Surrogate-model predictions

crystal	space group	case	theory	result
hafnium zirconate (HfZrO4)	Pc	Ca_Hf–O_i center, an ordered alloy	ML-estimated HSE06	binding energy (positive if they attract) (Fermi level at the conduction band's bottom) 0 eV
c-indium sesquioxide	-	Mo_In–Na_i center	surrogate HSE06	binding energy (positive if they attract) (Fermi level at mid-gap) -0.97 eV